Estimates for ideal, clean interfaces

hexagonal Co(10-11) with a ZrN(100) overlayer was studied in ML-r2SCAN+rVV10, where its work of separation equals 2.68 J/m².
Within ML-r2SCAN+rVV10, CuAu3(111) with a TaSi2(0001) overlayer is found to have a work of separation of 3.02 J/m².
Within ML-r2SCAN+rVV10, tetragonal BaTiO3(110) with an IrP3(110) overlayer is found to have a work of separation of 1.2 J/m².
Within ML-r2SCAN+rVV10, NaI(110) with a BaSe(100) overlayer is found to have a work of separation of 0.31 J/m².
V2MoO8(010) with a Rb2HgO2(101) overlayer was studied in ML-r2SCAN+rVV10, where its work of separation equals 0.46 J/m².
BaAg5(11-21) with an YRh2(100) overlayer was studied in ML-r2SCAN+rVV10, where its work of separation equals 2.39 J/m².
Within ML-r2SCAN+rVV10, Pbcn W2C(101) on P4/mmm CoPt(101) is found to have a work of separation of 4.01 J/m².
the interface between Cd(0001) and BaO-terminated cubic perovskite-type BaZrO3(001) was studied in ML-r2SCAN+rVV10 (remark: this method failed a lab check: a work of adhesion's change between two substrates), where its work of separation equals 0.63 J/m².
Pm-3n Nb3Pt(111) on Pnma ThS2(001) was studied in ML-r2SCAN+rVV10 (remark: this method failed a lab check: work of separation), where its work of separation equals 2.34 J/m².
Within ML-r2SCAN+rVV10, Pm-3m Sc3InN(100) on I41/amd Mo2N(001) is found to have a work of separation of 4.42 J/m².
Within ML-r2SCAN+rVV10, B6As(0001) with a TaB2(0001) overlayer (remark: this method failed a lab check: work of separation) is found to have a work of separation of 4.79 J/m².
Within ML-r2SCAN+rVV10, Im-3m K(111) on C2/m CoGe(100) is found to have a work of separation of 1.31 J/m².
Si(100) with a Cs2PtC2(10-10) overlayer was studied in ML-r2SCAN+rVV10, where its work of separation equals 0.55 J/m².
Within ML-r2SCAN+rVV10, La2Si2O7(001) with an AlO2H(100) overlayer is found to have a work of separation of 0.93 J/m².
Within ML-r2SCAN+rVV10, AgCu2PS4(010) with a FeAl6(001) overlayer (remark: this method failed a lab check: work of separation) is found to have a work of separation of 1.5 J/m².
Within ML-r2SCAN+rVV10, Ba2CaWO6(101) with a ScGe(001) overlayer (remark: this method failed a lab check: work of separation) is found to have a work of separation of 1.54 J/m².
Within ML-r2SCAN+rVV10, P-6m2 TaN(10-10) on P42/mnm GeO2(100) (remark: this method failed a lab check: work of separation) is found to have a work of separation of 1.24 J/m².
Zr2InN(0001) with a ScB2(0001) overlayer was studied in ML-r2SCAN+rVV10, where its work of separation equals 7.77 J/m².
Er2O2Se(0001) with a HfSi(001) overlayer was studied in ML-r2SCAN+rVV10 (remark: this method failed a lab check: work of separation), where its work of separation equals 1.89 J/m².
Within ML-r2SCAN+rVV10, hexagonal La(0001) with a SrAg5(0001) overlayer is found to have a work of separation of 2 J/m².
the interface between Rh(111) and C(0001) (graphite type) was studied in ML-r2SCAN+rVV10 (remark: this method failed its lab check), where its work of separation equals 0.83 J/m².
Within ML-r2SCAN+rVV10, ThCu2P2(0001) with a CoSn2(110) overlayer (remark: this method failed a lab check: work of separation) is found to have a work of separation of 1.04 J/m².
Fm-3m KI(100) on Fd-3m Lu2Ti2O7(100) was studied in ML-r2SCAN+rVV10, where its work of separation equals 0.64 J/m².
I-4 Zr3Te(100) on I41/a SrZnF4(001) was studied in ML-r2SCAN+rVV10 (remark: this method failed a lab check: work of separation), where its work of separation equals 1.68 J/m².